# Output of a DFT surrogate

barium in ruthenium at 600 K / ML-r2SCAN / free energy of grain boundary segregation -1.92 eV
PrAl3Br12 (space group P3_121) / ML-r²SCAN+rVV10 (remark: 4f levels left out) / predicted band-gap energy 3.80 eV